* SrTiPd2(001) surface (P4/mmm): ML-r2SCAN specific surface energy 0.73 J m-2
* K4MoO5 (P-1): ML-r2SCAN effective mass of electrons 9.7 m0
* InAl2GeO6 (R-3): ML-r²SCAN+U predicted energy gap 2.13 eV
* Li4Sc10Cd10CuNi (Pm): ML-r2SCAN electron-phonon resistivity at 300 K 63 μΩ-cm
* β-Al0.5In0.25Ga1.25O3/β-AlxIn1−xGaO3 (x = 0.75), coherently strained to (001)-oriented β-Al1.25Ga0.75O3: an ML model of a dielectric-dependent hybrid + spin-orbit coupling (remark: this method failed a lab check) Ec(β-Al0.75In0.25GaO3) - Ec(β-Al0.5In0.25Ga1.25O3) 0.28 eV
* β-AlxIn1−xGaO3 (x = 0.5)/β-(AlxGa1−x)2O3 (x = 0.125), coherently strained to (001)-oriented β-Al1.25In0.25Ga0.5O3: an ML model of a dielectric-dependent hybrid + spin-orbit coupling (remark: this method failed a lab check) Ev(β-Al0.5In0.5GaO3) - Ev(β-Al0.25Ga1.75O3) 0.28 eV
* amorphous Si0.55Mg0.45O1.31N0.16: an ML model of a learned potential specific mass 2.65 g cm⁻³
* ScTaN2 (R3m): ML-r2SCAN predicted energy gap 0.04 eV